Estimates, from a fitted model

Table. ML-estimated thermal conductivity [W/(m K)].
MgVFe | 13.4
KAlSe2 | 1.59
SrB2Te4 | 1.66
Sr0.97Eu0.03HBr | 1.66
Ag2AsAu | 15.0
Cd0.2Ga0.78Sb0.8Te0.22 | 4.84
Cu3NbS3.91Se0.09 | 3.77
MnGe7 (No. 227) | 9.9
AlCu2Ta | 30.3
C0.6Si0.4 | 320
CeNb2H2CS6 | 1.86
FeB2S4 | 5.7
FeOsS2O | 4.66
Sr4P2Se | 1.29
Ca3Zr2S7 | 1.73
Rb3Bi2I6Cl3 | 0.236
Pt0.77Ti0.23CoSb | 4.69
Ca3.56La0.44Bi3 | 0.95
KAg2Cl3 | 0.395
Mo0.85Ta0.15S2 (No. 194) | 22.9
Ce2Pt3Si5 | 2.81
Yb3Ni4As4 (No. 121) | 10.5
KV5Pb2O15 | 1.46
AsSbFe | 6.3